OTa2TeZr2 (P2/m, no. 10) / ML-DFT-r2SCAN / room-temperature resistivity: 58 micro-ohm cm